Within ML-r2SCAN meta-GGA, MgPd<sub>5</sub>Ni<sub>2</sub> (P2<sub>1</sub>2<sub>1</sub>2) is found to have an ε<sub>2</sub> at 1 eV excluding the intraband (Drude) term of 49.0.
Tm<sub>2</sub>Pt<sub>4</sub>GaMg<sub>3</sub> (P-4m2) was studied in ML-r2SCAN meta-GGA, where its ε<sub>2</sub> at 1 eV excluding the intraband (Drude) term equals 40.2.
Within ML-r2SCAN meta-GGA, ScPtGaGe (Cmc2<sub>1</sub>) is found to have an ε<sub>2</sub> at 1 eV excluding the intraband (Drude) term of 24.9.
Zr<sub>12</sub>MnCu<sub>2</sub>Pt<sub>3</sub> (I422) was studied in ML-r2SCAN meta-GGA, where its ε<sub>2</sub> at 1 eV excluding the intraband (Drude) term equals 54.2.
Ni<sub>2</sub>TlSn (P4/mmm) was studied in ML-r2SCAN meta-GGA, where its ε<sub>2</sub> at 1 eV excluding the intraband (Drude) term equals 25.0.
Within ML-r2SCAN meta-GGA, LaPt<sub>3</sub>Sn<sub>2</sub> (P6/mmm) is found to have an ε<sub>2</sub> at 1 eV excluding the intraband (Drude) term of 23.7.
Within ML-r2SCAN meta-GGA, Ti4AgNiC2 (P63/mmc) is found to have an ε<sub>2</sub> at 1 eV excluding the intraband (Drude) term of 38.4.
SrW2Ag3 (P6/mmm) was studied in ML-r2SCAN meta-GGA, where its ε<sub>2</sub> at 1 eV excluding the intraband (Drude) term equals 28.0.
Within ML-r2SCAN meta-GGA, BaMoCuGa<sub>5</sub> (Imm2) is found to have an ε<sub>2</sub> at 1 eV excluding the intraband (Drude) term of 34.0.
Y<sub>3</sub>Pd<sub>2</sub>Sn (Cmmm) was studied in ML-r2SCAN meta-GGA, where its ε<sub>2</sub> at 1 eV excluding the intraband (Drude) term equals 25.1.
Within ML-r2SCAN meta-GGA, Rh<sub>2</sub>PtSn (P4/mmm) is found to have an ε<sub>2</sub> at 1 eV excluding the intraband (Drude) term of 32.9.
Sr2Au4RhSi3 (P-4m2) was studied in ML-r2SCAN meta-GGA, where its ε<sub>2</sub> at 1 eV excluding the intraband (Drude) term equals 26.0.
Within ML-r2SCAN meta-GGA, ZrTi<sub>2</sub>Rh<sub>2</sub>In<sub>3</sub> (Amm2) is found to have an ε<sub>2</sub> at 1 eV excluding the intraband (Drude) term of 50.2.
WIr<sub>3</sub>Ga<sub>2</sub> (P4/mmm) was studied in ML-r2SCAN meta-GGA, where its ε<sub>2</sub> at 1 eV excluding the intraband (Drude) term equals 25.1.
WCu<sub>3</sub> (I4/mmm) was studied in ML-r2SCAN meta-GGA, where its ε<sub>2</sub> at 1 eV excluding the intraband (Drude) term equals 31.7.
Li<sub>4</sub>Tl<sub>3</sub>Ga<sub>2</sub>Ni (Ama2) was studied in ML-r2SCAN meta-GGA, where its ε<sub>2</sub> at 1 eV excluding the intraband (Drude) term equals 44.5.